Cu<sub>3</sub>Bi<sub>0.2</sub>Al<sub>0.8</sub>S<sub>3</sub> shows an ML-estimated thermal conductivity of around 0.56 W/(m K).

Bi<sub>3</sub>Te<sub>2</sub>Se shows an ML-estimated longitudinal sound speed of around 2748 m/s.